Properties predicted by machine learning for known or invented materials (not simulated directly):

TcSeO (space group F-43m) / ML-r²SCAN shifted to the HSE06 gap / ideal solar cell efficiency for a 0.5 μm thick absorber with direct absorption only 17.6 %
Pb₂NaF₅ (space group I4/mmm, No. 139) / ML-r²SCAN shifted to the HSE06 gap + spin-orbit coupling / ideal solar cell efficiency for a 0.5 μm thick absorber with direct absorption only 0.0 %
PdCo₂Ge₄O₁₂ (space group P4/nbm, No. 125) / ML-r²SCAN+U shifted to the HSE06 gap / ideal solar cell efficiency for a 0.5 μm thick absorber with direct absorption only 0.5 %
Pd₂Cu₅Fe₃Ga₂O₂₀ (space group P-1, No. 2) / ML-r²SCAN+U shifted to the HSE06 gap / ideal solar cell efficiency for a 0.5 μm thick absorber with direct absorption only 28.1 %
Mn2F7 (space group C2/c) / ML-r²SCAN+U shifted to the HSE06 gap / ideal solar cell efficiency for a 0.5 μm thick absorber with direct absorption only 9.2 %
RhMgO2F (space group P4mm) / ML-r²SCAN shifted to the HSE06 gap / ideal solar cell efficiency for a 0.5 μm thick absorber with direct absorption only 1.8 %
Na2SbAsSe4 (space group C2) / ML-r²SCAN+rVV10 shifted to the HSE06 gap / ideal solar cell efficiency for a 0.5 μm thick absorber with direct absorption only 23.8 %
BeSrBaTe₃ (space group Pnma, No. 62) / ML-r²SCAN+rVV10 shifted to the HSE06 gap / ideal solar cell efficiency for a 0.5 μm thick absorber with direct absorption only 10.2 %
C₁₄H₂₄Ag₆Cs₂ (space group P-1, No. 2) / ML-r²SCAN+rVV10 shifted to the HSE06 gap / ideal solar cell efficiency for a 0.5 μm thick absorber with direct absorption only 1.3 %
FeTi₈AsSe₂O₂₁ (space group P1, No. 1) / ML-r²SCAN+U shifted to the HSE06 gap / ideal solar cell efficiency for a 0.5 μm thick absorber with direct absorption only 12.7 %
MnCaF₆ (space group C2/m, No. 12) / ML-r²SCAN+U shifted to the HSE06 gap / ideal solar cell efficiency for a 0.5 μm thick absorber with direct absorption only 0.0 %
In2(TeO3)3 (space group Pnma) / ML-r²SCAN shifted to the HSE06 gap / ideal solar cell efficiency for a 0.5 μm thick absorber with direct absorption only 0.0 %
ErKF₄ (space group P2/c, No. 13) / ML-r²SCAN+rVV10 shifted to the HSE06 gap / ideal solar cell efficiency for a 0.5 μm thick absorber with direct absorption only 0.0 %
C4H18N2O9P2 (space group P-1) / ML-r²SCAN+rVV10 shifted to the HSE06 gap / ideal solar cell efficiency for a 0.5 μm thick absorber with direct absorption only 0.0 %
Pb₄Sn₂Tl₆S₁₅ (space group P-31m, No. 162) / ML-r²SCAN shifted to the HSE06 gap + spin-orbit coupling / ideal solar cell efficiency for a 0.5 μm thick absorber with direct absorption only 17.9 %
Bi₃Dy₃I₂O₈ (space group P2₁/c, No. 14) / ML-r²SCAN shifted to the HSE06 gap / ideal solar cell efficiency for a 0.5 μm thick absorber with direct absorption only 1.8 %